Surrogate-model predictions

α-Al2O3 in R-3c, Cl interstitial with N substituting for O as its nearest neighbour by estimated HSE06 => neutral binding energy 2.19 eV
Si3N4 in P63/m, mobile interstitial C carrying total charge +2, β-phase by surrogate HSE06 => activation energy for migration 1.08 eV
2H-WSe2 in P63/mmc, first-neighbour pair formed by an interstitial W atom and one Lu atom in place of a host W atom by surrogate HSE06 => binding energy for E_F pinned at the valence band's top 1.2 eV
3C-SiC, In on C's site next to O on C's site by ML-predicted HSE06 => equilibrium binding energy at mid-gap 1.36 eV